Surrogate-model predictions for materials that may not exist (not calculations)

We ran ML-r²SCAN+rVV10 on Rh2AuTe2 in Pnma, #62 and found that its predicted band gap is 0.00 eV.

We ran ML-r²SCAN+rVV10 with HSE06 band edges on the CuAu(101)–Ca-terminated CaTiO3(010) interface and found that its electron barrier is 1.47 eV.

When La2RhPdZn in P21/m is calculated with ML-r²SCAN, quasi-harmonic to first order, the mean linear thermal expansion at 300 K by r2SCAN is 11.8 10⁻⁶/K.

We ran ML-DD-r²SCANH with spin-orbit coupling on YSnNbO6 in P321, #150 and found that its predicted band gap is 5.75 eV.

When glassy 52.5Al2O3-36.1SiO2-11.5La2O3 (mol%) is calculated with ML-r²SCAN (remark: a learned potential made the glass), the predicted gap with tail states is 4.25 eV.

We ran ML-r²SCAN+rVV10 with HSE06 band edges on the GaP(110) (F-43m)/GaAs(111)A (F-43m) interface, fit 2 and found that its valence offset (film less substrate) is -0.48 eV.

We ran ML-r²SCAN on amorphous SiO2/HfO2 with a mixed-oxide dipole layer (75% V, 25% Na) (remark: a learned potential made the glass; this method failed a lab check; the HfO2 is largely crystalline) and found that its threshold shift is -0.726 V.

We ran ML-r²SCAN+rVV10 on glassy 62Bi2O3·38Ga2O3 (remark: a learned potential made the glass) and found that its formation energy is -1.53 eV/atom.

We ran ML-r²SCAN+rVV10 on Ca3P2Ge4 in Pnnm and found that its plasma frequency is 2.40 eV.

When Cs(O2)F2 in P-1, #2 is calculated with ML-r²SCAN+rVV10, the hole mass is 10.3 m_e.

When Lu4O2NH5 in P-42m, #111 is calculated with ML-r²SCAN (remark: without LO-TO splitting), the highest zone-center phonon frequency is 1535 cm-1.

When glassy 26.6Al2O3-38SnO2-35.4SiO2 (mol%) is calculated with ML-r²SCAN+rVV10 (remark: a learned potential made the glass), the Young's modulus is 113 GPa.